compound & symmetry & case & method & remark & result \\
\hline
amorphous Ga50Hf26Sn24 oxide & - & - & ML-r2SCAN+rVV10 & a learned potential made the glass & energy of formation -2.40 eV atom⁻¹ \\
ML HfSe$_2$/RuAl(110) & - & - & ML-r2SCAN+rVV10 & - & unrelaxed W$_{sep}$ 1.21 J/m2 \\
Fd-3m Si(111) on R-3c GaF3(01-12) & - & - & ML-r2SCAN+rVV10 with HSE06 band edges & - & valence band offset of Si with respect to GaF$_3$ 6.01 eV \\
cubic Pt (platinum) & Fm$\bar{3}$m & dilute limit of Ag doping & ML-r²SCAN & - & solution energy relative to the elemental solute 0.06 eV \\
amorphous Cu94Ti6 oxide & - & - & ML-r2SCAN+rVV10 & a learned potential made the glass & E-modulus 75 GPa \\
monoclinic SrGeAs$_2$ & P2$_1$/c & (100) face & ML-r²SCAN & - & ionization potential 3.62 eV \\
diamond(111) covered by CuZn & - & - & ML-r²SCAN & - & interfacial energy 3.64 J/m2 \\
ZrTi2Mn2Al & P63/mmc & neutral Al vacancy, Al-rich & ML-r²SCAN & - & defect formation energy 3.14 eV \\